monoclinic MoNi3O6 (C2, No. 5) was studied in ML-r2SCAN+U, where its estimated Eg equals 1.6 eV.
Hf3NiOsRh (P21) was studied in ML-r2SCAN, where its estimated Eg equals 0.0 eV.